Crystal & Space group & Case & Functional & Remark & Result \\
\hline
ML BiOBr in contact with WSi$_2$(110) & - & - & ML-r2SCAN+rVV10 & - & rigid work of separation 0.51 J m-2 \\
LaScO3/K0.5Na0.5Ta0.25Nb0.75O3 on SrTiO3(001) & - & - & an ML model of a dielectric-dependent hybrid + SOC & this method failed a lab check & valence-band offset (LaScO$_3$ minus K$_{0.5}$Na$_{0.5}$Ta$_{0.25}$Nb$_{0.75}$O$_3$) 0.11 eV \\
Gd$_3$Si$_5$/c-BN(001) & - & - & ML-DFT (r2SCAN) & - & interface energy 3.13 J m-2 \\
SiTiO$_4$ & P2$_1$/c, No. 14 & neutral vacant O site, O-rich & ML-r2SCANh & - & formation energy 5.22 eV \\